Surrogate-model predictions

[surrogate HSE06] 2H-MoS2, Cl-Ge pair (Cl_{S}–Ge_{Mo}) (remark: shallow levels aren't counted): E(−/0) - E_VBM = 0.25 eV
[ML-HSE06] h-BN [P63/mmc], S on N's site next to Ti on B's site (remark: shallow levels aren't counted): E(−/0) - E_VBM = 5.49 eV